Surrogate-model predictions

1. Fm-3m CrN(100) on I-42d AgAlS2(101): ML-estimated r2SCAN+rVV10 W_sep 1.4 J m-2
2. magnesium chloride (0001) [P-3m1]/yttrium oxyfluoride (0001) [R-3m] interface: ML-estimated r2SCAN+rVV10 W_sep 0.3 J m-2
3. Cu2SnTe3(010) [Imm2]/neodymium monoselenide (100) [Fm-3m] interface: ML-estimated r2SCAN+rVV10 W_sep 0.9 J m-2
4. AuSn(10-11) [P63/mmc]/rhenium(10-10) [P63/mmc] interface: ML-estimated r2SCAN+rVV10 W_sep 2.8 J m-2
5. titanium aluminum carbide 312 (0001) [P63/mmc]/PdCu3(100) [Pm-3m] interface: ML-estimated r2SCAN+rVV10 W_sep 4.6 J m-2
6. iridium(111) [Fm-3m]/NbIr(110) [P4/mmm] interface: ML-estimated r2SCAN+rVV10 W_sep 5.8 J m-2
7. titanium(0001) on a Sr-terminated strontium molybdate(IV) (001) (cubic perovskite structure) substrate: ML-estimated r2SCAN+rVV10 (remark: this method has passed no lab check, and failed one on pairs that react) W_sep 1.9 J m-2
8. magnesium aluminate (100) [Fd-3m]/Ba3In2O6(001) [I4/mmm] interface: ML-estimated r2SCAN+rVV10 W_sep 2 J m-2